Machine-learning estimates, not calculations

- Ta₆S(001) covered by Cu(110): ML-predicted r²SCAN+rVV10 interfacial work of separation 4.34 J/m^2
- Zr(0001) covered by Ir(100): ML-predicted r²SCAN+rVV10 interfacial work of separation 6.78 J/m^2
- HgCdTe₂(001) [zincblende (100)] covered by ScPtSb(100): ML-predicted r²SCAN+rVV10 interfacial work of separation 1.06 J/m^2
- GdScO₃(001) covered by ScSe(100): ML-predicted r²SCAN+rVV10 (remark: this method failed a lab check: work of separation) interfacial work of separation 1.28 J/m^2
- Cd(0001) on a NaF(110) substrate: ML-predicted r²SCAN+rVV10 (remark: this method failed a lab check: a work of adhesion's change between two substrates) interfacial work of separation 0.45 J/m^2
- Cmcm ZrSi(001) on P21 Te2O5(001): ML-predicted r²SCAN+rVV10 (remark: this method failed a lab check: work of separation) interfacial work of separation 2.22 J/m^2
- Nb₃Te(111) covered by NiSi₂(111): ML-predicted r²SCAN+rVV10 interfacial work of separation 3.51 J/m^2
- ZnSe(110) covered by Sr₃GeO(100): ML-predicted r²SCAN+rVV10 interfacial work of separation 1.19 J/m^2